Approximate values from a learned model for known or invented materials (not calculations).

R-3 Mo3Te4(11-20) on Pbcn Rh2O3(100) / ML-r2SCAN+rVV10 with HSE06 band edges (remark: this method failed a lab check) / Schottky barrier to the conduction band 1.3 eV
film of cubic ZrRu(100) on rhombohedral Te4O9(0001) / ML-r2SCAN+rVV10 with HSE06 band edges (remark: this method failed a lab check) / Schottky barrier to the conduction band 0.4 eV
Pm-3m MgPd(110) on Fd-3m ZnAl2S4(110) / ML-r2SCAN+rVV10 with HSE06 band edges (remark: this method failed a lab check) / Schottky barrier to the conduction band 0.9 eV
Pm-3m YPd3(110) on P4mm BaTiO3(100) / ML-r2SCAN+rVV10 with HSE06 band edges (remark: this method failed a lab check) / Schottky barrier to the conduction band 0.2 eV
film of bcc Nb(110) on cubic GeTe(100) / ML-r2SCAN+rVV10 with HSE06 band edges (remark: this method failed a lab check) / Schottky barrier to the conduction band 0.3 eV
film of tetragonal TiSb2(101) on hexagonal BeO(10-10) / ML-r2SCAN+rVV10 with HSE06 band edges (remark: this method failed a lab check) / Schottky barrier to the conduction band 5.0 eV
P6/mmm TaB2(10-11) on Pna21 ZnSiN2(100) / ML-r2SCAN+rVV10 with HSE06 band edges (remark: this method failed a lab check) / Schottky barrier to the conduction band 2.3 eV
film of monoclinic Ni3Sn4(100) on tetragonal Bi2O2Te(101) / ML-r2SCAN+rVV10 with HSE06 band edges (remark: this method failed a lab check) / Schottky barrier to the conduction band -0.4 eV
film of trigonal HfTe2(0001) on tetragonal TlInTe2(100) / ML-r2SCAN+rVV10 with HSE06 band edges (remark: this method failed a lab check) / Schottky barrier to the conduction band 0.3 eV
film of hexagonal NbN(10-11) on orthorhombic In4Se3(010) / ML-r2SCAN+rVV10 with HSE06 band edges (remark: this method failed a lab check) / Schottky barrier to the conduction band 0.0 eV
I4/mmm In(101) on I4/mmm Sr2ZnN2(001) / ML-r2SCAN+rVV10 with HSE06 band edges (remark: this method failed a lab check) / Schottky barrier to the conduction band 0.5 eV
R-3m B13C2(01-12) on P4/nmm LaCuOS(001) / ML-r2SCAN+rVV10 with HSE06 band edges (remark: this method failed a lab check) / Schottky barrier to the conduction band 1.8 eV
film of tetragonal TaO2(100) on cubic Rb2SnCl6(111) / ML-r2SCAN+rVV10 with HSE06 band edges (remark: this method failed a lab check) / Schottky barrier to the conduction band 0.1 eV
film of hexagonal Ru(10-11) on rhombohedral AlF3(0001) / ML-r2SCAN+rVV10 with HSE06 band edges (remark: this method failed a lab check) / Schottky barrier to the conduction band 3.8 eV
Fm-3m Cu(100) on Fm-3m ScN(100) / ML-r2SCAN+rVV10 with HSE06 band edges (remark: this method failed a lab check) / Schottky barrier to the conduction band 0.0 eV
film of cubic HfN(100) on trigonal ZrS2(0001) / ML-r2SCAN+rVV10 with HSE06 band edges (remark: this method failed a lab check) / Schottky barrier to the conduction band 0.2 eV
film of fcc Al(110) on tetragonal Ba3SiO5(112) / ML-r2SCAN+rVV10 with HSE06 band edges (remark: this method failed a lab check) / Schottky barrier to the conduction band 2.6 eV
film of rhombohedral PdCoO2(01-12) on cubic FeSi(100) / ML-r2SCAN+rVV10 with HSE06 band edges (remark: this method failed a lab check) / Schottky barrier to the conduction band 0.8 eV
film of tetragonal TaAs(001) on orthorhombic Si2N2O(100) / ML-r2SCAN+rVV10 with HSE06 band edges (remark: this method failed a lab check) / Schottky barrier to the conduction band 3.8 eV
film of orthorhombic Y3Ge5(011) on cubic RuS2(100) / ML-r2SCAN+rVV10 with HSE06 band edges (remark: this method failed a lab check) / Schottky barrier to the conduction band 0.2 eV
P63/mmc Ti2AlN(0001) on I41/a SrMgI4(001) / ML-r2SCAN+rVV10 with HSE06 band edges (remark: this method failed a lab check) / Schottky barrier to the conduction band 1.0 eV
film of cubic VN(100) on δ-UO3(110), coincidence cell 2 / ML-r2SCAN+rVV10 with HSE06 band edges (remark: this method failed a lab check) / Schottky barrier to the conduction band 0.4 eV
Cmcm YSi(001) on F-43m ScPtSb(110) / ML-r2SCAN+rVV10 with HSE06 band edges (remark: this method failed a lab check) / Schottky barrier to the conduction band 0.8 eV
film of trigonal Ti3O(10-11) on trigonal TiS2(0001) / ML-r2SCAN+rVV10 with HSE06 band edges (remark: this method failed a lab check) / Schottky barrier to the conduction band 0.2 eV
P63/mmc Tc(10-11) on Pm-3m SrZrO3(100) / ML-r2SCAN+rVV10 with HSE06 band edges (remark: this method failed a lab check) / Schottky barrier to the conduction band 1.6 eV
film of tetragonal TiSb2(110) on tetragonal SnO2(100) / ML-r2SCAN+rVV10 with HSE06 band edges (remark: this method failed a lab check) / Schottky barrier to the conduction band -0.5 eV
film of hexagonal CuS(0001) on hexagonal BN(0001), coincidence cell 2 / ML-r2SCAN+rVV10 with HSE06 band edges (remark: this method failed a lab check) / Schottky barrier to the conduction band 2.3 eV
film of hexagonal HfB2(0001) on chalcopyrite-type CuPN2(101) / ML-r2SCAN+rVV10 with HSE06 band edges (remark: this method failed a lab check) / Schottky barrier to the conduction band 1.9 eV
film of fcc Au(111) on rhombohedral InF3(01-12) / ML-r2SCAN+rVV10 with HSE06 band edges (remark: this method failed a lab check) / Schottky barrier to the conduction band 1.5 eV
film of hexagonal Re(10-11) on hexagonal perovskite Ba5Nb4O15(0001) / ML-r2SCAN+rVV10 with HSE06 band edges (remark: this method failed a lab check) / Schottky barrier to the conduction band 0.2 eV
film of NiAs-type RhTe(10-11) on trigonal SrMg2N2(10-11) / ML-r2SCAN+rVV10 with HSE06 band edges (remark: this method failed a lab check) / Schottky barrier to the conduction band 2.0 eV
film of hexagonal Ti(10-11) on tetragonal Sr3SiO5(100) / ML-r2SCAN+rVV10 with HSE06 band edges (remark: this method failed a lab check) / Schottky barrier to the conduction band 1.7 eV